# Machine-learning estimates for real and hypothetical materials

ML-r²SCAN run on a-ZrO2 with a Ba3V metal gate (remark: a learned potential made the glass) finished: ideal work of separation with unrelaxed surfaces = 3.06 J m-2
ML-DD-RSH-CAM run on P2TeO7 (space group No. 2), Te self-interstitial (Te_i) (remark: further charges may be stable) finished: (0/−) defect level above the top of the valence band = 4.81 eV
ML-r²SCAN run on Al2SrTe4 (space group No. 87), (001) surface plane, from the bulk band edges finished: VBM depth below vacuum = 4.79 eV
ML-r2SCAN+rVV10 with HSE06 band edges run on BeCdSe2 (space group No. 8), Cd monovacancy (VCd), in the growth regime where the defect forms most readily (remark: further charges may be stable) finished: midgap formation energy = 0.66 eV